Approximate values from a learned model (not simulated directly):

ML-r²SCAN run on largely disordered Nb₃Tl gate on a-HfO₂ (remark: a learned potential made the glass) finished: work of separation W_sep without relaxation = 2.28 J m-2
ML-r²SCAN run on Ta3Hf on amorphous Al2O3 with 2 O/nm² between them (remark: a learned potential made the glass) finished: work of separation W_sep without relaxation = 3.00 J m-2
ML-r²SCAN run on PtTc gate on a-Al₂O₃ (remark: a learned potential made the glass) finished: work of separation W_sep without relaxation = 1.71 J m-2
ML-r²SCAN run on AgRe on amorphous Al2O3 (remark: a learned potential made the glass) finished: work of separation W_sep without relaxation = 0.61 J m-2
ML-r²SCAN run on Au₃Y gate on a-HfO₂ (remark: a learned potential made the glass) finished: work of separation W_sep without relaxation = 2.11 J m-2
ML-r²SCAN run on crystalline TiZrN₂ gate on a-HfSiO₄, interfacial oxygen 2 nm⁻² (remark: a learned potential made the glass) finished: work of separation W_sep without relaxation = 2.53 J m-2
ML-r²SCAN run on largely disordered SrW gate on a-HfSiO₄, interfacial oxygen 2 nm⁻² (remark: a learned potential made the glass) finished: work of separation W_sep without relaxation = 2.64 J m-2
ML-r²SCAN run on AuPd gate on a-HfO₂ (remark: a learned potential made the glass) finished: work of separation W_sep without relaxation = 0.91 J m-2
ML-r²SCAN run on IrOs gate on a-HfSiO₄ (remark: a learned potential made the glass) finished: work of separation W_sep without relaxation = 1.04 J m-2
ML-r²SCAN run on crystalline MoCa gate on a-ZrO₂ (remark: a learned potential made the glass) finished: work of separation W_sep without relaxation = 3.62 J m-2
ML-r²SCAN run on largely disordered Ti₃La gate on a-ZrO₂ (remark: a learned potential made the glass) finished: work of separation W_sep without relaxation = 4.55 J m-2
ML-r²SCAN run on crystalline VWN₂ gate on a-HfO₂ (remark: a learned potential made the glass) finished: work of separation W_sep without relaxation = 2.26 J m-2
ML-r²SCAN run on Y3Zr on amorphous Al2O3 with 2 O/nm² between them (remark: a learned potential made the glass) finished: work of separation W_sep without relaxation = 3.87 J m-2
ML-r²SCAN run on W₃Pb gate on a-SiO₂ (remark: a learned potential made the glass) finished: work of separation W_sep without relaxation = 0.17 J m-2
ML-r²SCAN run on Ru₃Ir gate on a-HfO₂ (remark: a learned potential made the glass) finished: work of separation W_sep without relaxation = 2.07 J m-2
ML-r²SCAN run on largely disordered BeW gate on a-ZrO₂ (remark: a learned potential made the glass) finished: work of separation W_sep without relaxation = 3.45 J m-2
ML-r²SCAN run on crystalline Re₃Ta gate on a-HfO₂, interfacial oxygen 4.5 nm⁻² (remark: a learned potential made the glass) finished: work of separation W_sep without relaxation = 2.86 J m-2
ML-r²SCAN run on crystalline CuCd gate on a-HfO₂ (remark: a learned potential made the glass) finished: work of separation W_sep without relaxation = 0.56 J m-2
ML-r²SCAN run on crystalline Hf₃MoN₄ gate on a-Al₂O₃, interfacial oxygen 2 nm⁻² (remark: a learned potential made the glass) finished: work of separation W_sep without relaxation = 3.93 J m-2
ML-r²SCAN run on Be₃In gate on a-Al₂O₃ (remark: a learned potential made the glass) finished: work of separation W_sep without relaxation = 1.90 J m-2
ML-r²SCAN run on TaTi gate on a-Al₂O₃, interfacial oxygen 4.5 nm⁻² (remark: a learned potential made the glass) finished: work of separation W_sep without relaxation = 2.70 J m-2
ML-r²SCAN run on crystalline Nb3TaN4 on amorphous HfO2 with 7 O/nm² between them (remark: a learned potential made the glass) finished: work of separation W_sep without relaxation = 4.19 J m-2
ML-r²SCAN run on Tc₃Sr gate on a-SiO₂ (remark: a learned potential made the glass) finished: work of separation W_sep without relaxation = 2.08 J m-2
ML-r²SCAN run on largely disordered Lu₃Pd gate on a-Al₂O₃ (remark: a learned potential made the glass) finished: work of separation W_sep without relaxation = 4.44 J m-2